| compound | symmetry | method | result |
|---|---|---|---|
| CaSi4O9 | P21 | ML-DFT (r2SCAN) | ε_∞ (r2SCAN) 2.5 |
| Ca2ZnMoO6 | Fm-3m | ML-hybrid DFT (HSE06) | electronic contribution to the dielectric constant 4.6 |
| SrMo2O4 | I41/a | ML-DFT (r2SCAN) | ε_∞ (r2SCAN) 5.6 |
| CsZr2(AsO4)3 | R-3c | ML-hybrid DFT (HSE06) | electronic contribution to the dielectric constant 2.9 |
| Ca16Bi10AtBr | P-1 | ML-hybrid DFT (HSE06) | electronic contribution to the dielectric constant 9 |
| Ta7NbO16 | I41/a | ML-DFT (r2SCAN) | ε_∞ (r2SCAN) 10 |
| Ge4MnSe5 | I-4 | ML-r2SCAN+rVV10 and HSE06 | electronic contribution to the dielectric constant 10 |
| KBeP | P63/mmc | ML-DFT (r2SCAN) | electronic contribution to the dielectric constant 5.9 |
| ZnS2 | Pa-3 | ML-DFT (r2SCAN) | electronic contribution to the dielectric constant 7.5 |
| AlGePO6 | P42nm | ML-DFT (r2SCAN) | ε_∞ (r2SCAN) 3.5 |
| NaOCCl | Cm | ML-DFT (r2SCAN) | ε_∞ (r2SCAN) 2.3 |
| Y3Mg2Al3TcN9 | P1 | ML-DFT (r2SCAN) | electronic contribution to the dielectric constant 7.1 |
| Ca2ScSbO6 | P21/c | ML-hybrid DFT (HSE06) | electronic contribution to the dielectric constant 3.7 |
| CuGa2AsS2 | I-4m2 | ML-DFT (r2SCAN) | ε_∞ (r2SCAN) 9 |
| Cs2CaMnF6 | I4/mmm | ML-hybrid DFT (HSE06) | electronic contribution to the dielectric constant 2.3 |
| Rb2BaSn2O6 | I4/mmm | ML-DFT (r2SCAN) | electronic contribution to the dielectric constant 3.6 |
| In(TeO3)Cl | P21/c | ML-hybrid DFT (HSE06) | electronic contribution to the dielectric constant 3.9 |
| LuBi3O6 | P-1 | ML-HSE06, on the structure from r2SCAN+U | electronic contribution to the dielectric constant 4.9 |
| monoclinic Eu2Mo3O12 | - | ML-hybrid DFT (HSE06) | electronic contribution to the dielectric constant 3.9 |
| As2Te3 | P-1 | ML-r2SCAN and r2SCAN+rVV10 | electronic contribution to the dielectric constant 13 |
| Cs3(VF6)F2 | C222 | ML-hybrid DFT (HSE06) | electronic contribution to the dielectric constant 2.3 |
| Gd2(BO3)F3 | P21/c | ML-hybrid DFT (HSE06) | electronic contribution to the dielectric constant 2.9 |
| LiAsF6 | R-3 | ML-DFT (r2SCAN) | electronic contribution to the dielectric constant 2.0 |
| RbSbO2 | P3121 | ML-DFT (r2SCAN) | electronic contribution to the dielectric constant 3.4 |